# Approximate values from a learned model for materials that may not exist

When a-SiO₂-Y₂O₃-B₂O₃ (molar ratio 79.5:16.3:4.2) is calculated with ML-r2SCAN+rVV10 (remark: a learned potential made the glass), the Young's modulus is 73 GPa. We ran ML-r2SCAN+rVV10 on a-Se₈₁Fe₉As₆Ta₄ (remark: a learned potential made the glass) and found that its Young's modulus is 15.9 GPa. We ran ML-r²SCAN on Fe₅₄P₂₀Co₁₅B₁₁ amorphous alloy (remark: a learned potential made the glass; the modulus is about 15% above a fully relaxed glass's) and found that its Young's modulus is 161 GPa. We ran ML-r²SCAN on Ni₆₁Mo₃₉ amorphous alloy (remark: a learned potential made the glass; the modulus is about 15% above a fully relaxed glass's) and found that its Young's modulus is 159 GPa. When amorphous Si41C36N20H3 at 2.497 g/cm³ is calculated with ML-r2SCAN+rVV10 (remark: a learned potential made the glass), the Young's modulus is 210 GPa. When amorphous Ge24Se43Te25S8 is calculated with ML-r2SCAN+rVV10 (remark: a learned potential made the glass), the Young's modulus is 15.9 GPa. When amorphous SnO₂/Nb₂O₅-doped SiO₂ (7.2 mol% SnO₂ and 3.1 mol% Nb₂O₅) is calculated with ML-r2SCAN+rVV10 (remark: a learned potential made the glass), the Young's modulus is 64 GPa. We ran ML-r²SCAN on Au₇₀B₁₆Cr₁₄ amorphous alloy (remark: a learned potential made the glass; the modulus is about 15% above a fully relaxed glass's) and found that its Young's modulus is 74 GPa. We ran ML-r2SCAN+rVV10 on amorphous La₂O₃-doped Al₂O₃ (7 mol% La₂O₃) (remark: a learned potential made the glass) and found that its Young's modulus is 146 GPa. When a-Te₃₆Ge₃₀As₁₈Se₁₆ is calculated with ML-r2SCAN+rVV10 (remark: a learned potential made the glass), the Young's modulus is 23.1 GPa. When amorphous Si10Te82Se8 is calculated with ML-r2SCAN+rVV10 (remark: a learned potential made the glass), the Young's modulus is 17.8 GPa. We ran ML-r2SCAN+rVV10 on a-Hf₀.₇₅La₀.₂₅O₁.₅₃N₀.₂₃ (remark: a learned potential made the glass) and found that its Young's modulus is 126 GPa. We ran ML-r2SCAN+rVV10 on a-Se₈₁Si₁₂Sb₇ (remark: a learned potential made the glass) and found that its Young's modulus is 12.8 GPa. When a-Te₀.₄₃Hf₀.₃₂Zr₀.₂₅O₀.₉₆N₀.₆₉ is calculated with ML-r2SCAN+rVV10 (remark: a learned potential made the glass), the Young's modulus is 98 GPa. When a-Sb₄₂Te₄₁Si₁₇ is calculated with ML-r2SCAN+rVV10 (remark: a learned potential made the glass), the Young's modulus is 23.9 GPa. We ran ML-r2SCAN+rVV10 on a-Ga₄₁Ge₂₉Te₂₃Se₇ (remark: a learned potential made the glass) and found that its Young's modulus is 58 GPa. We ran ML-r2SCAN+rVV10 on a-Y₂O₃-WO₃-GeO₂-Ga₂O₃ (molar ratio 23.4:35.1:35.1:6.5) (remark: a learned potential made the glass) and found that its Young's modulus is 68 GPa. When Fe₆₉B₂₃P₈ amorphous alloy is calculated with ML-r²SCAN (remark: a learned potential made the glass; the modulus is about 15% above a fully relaxed glass's), the Young's modulus is 183 GPa. We ran ML-r²SCAN on amorphous Fe79P13W8 (remark: a learned potential made the glass; the modulus is about 15% above a fully relaxed glass's) and found that its Young's modulus is 152 GPa. When a-HfO₂-ZrO₂-SiO₂ (38 mol% ZrO₂ and 14 mol% SiO₂, balance HfO₂) is calculated with ML-r2SCAN+rVV10 (remark: a learned potential made the glass), the Young's modulus is 132 GPa. When amorphous WO₃/In₂O₃-doped SnO₂ (12.8 mol% WO₃ and 6.4 mol% In₂O₃) is calculated with ML-r2SCAN+rVV10 (remark: a learned potential made the glass), the Young's modulus is 114 GPa. We ran ML-r2SCAN+rVV10 on a-B₀.₅₄Hf₀.₄₆O₀.₉₂N₀.₅₄ (remark: a learned potential made the glass) and found that its Young's modulus is 118 GPa. We ran ML-r2SCAN+rVV10 on a-TiO₂-Al₂O₃-Ta₂O₅ (molar ratio 66.7:20:13.3) (remark: a learned potential made the glass) and found that its Young's modulus is 123 GPa. When a-Se₆₁Ag₂₄As₁₅ is calculated with ML-r2SCAN+rVV10 (remark: a learned potential made the glass), the Young's modulus is 26.4 GPa. We ran ML-r2SCAN+rVV10 on amorphous Zn54Al46 oxide (remark: a learned potential made the glass) and found that its Young's modulus is 109 GPa. When a-Ta₂O₅-ZrO₂-HfO₂ (molar ratio 29.9:54.5:15.6) is calculated with ML-r2SCAN+rVV10 (remark: a learned potential made the glass), the Young's modulus is 116 GPa. When a-HfO₂-Al₂O₃-TiO₂ (molar ratio 68.5:10.5:21) is calculated with ML-r2SCAN+rVV10 (remark: a learned potential made the glass), the Young's modulus is 148 GPa. We ran ML-r2SCAN+rVV10 on a-Mg₀.₅₄Si₀.₄₆O₀.₅₈N₀.₅₈ (remark: a learned potential made the glass) and found that its Young's modulus is 151 GPa. We ran ML-r2SCAN+rVV10 on a-Bi₂O₃-B₂O₃-P₂O₅-La₂O₃ (molar ratio 53:23:16:8) (remark: a learned potential made the glass) and found that its Young's modulus is 48.1 GPa. We ran ML-r2SCAN+rVV10 on a-La₂O₃-TiO₂-Al₂O₃ (molar ratio 38:45:17.1) (remark: a learned potential made the glass) and found that its Young's modulus is 94 GPa. We ran ML-r2SCAN+rVV10 on a-Se₄₀Ge₃₈As₂₂ (remark: a learned potential made the glass) and found that its Young's modulus is 30.0 GPa. When Co₆₇Y₂₁Mo₁₂ amorphous alloy is calculated with ML-r²SCAN (remark: a learned potential made the glass; the modulus is about 15% above a fully relaxed glass's), the Young's modulus is 95 GPa.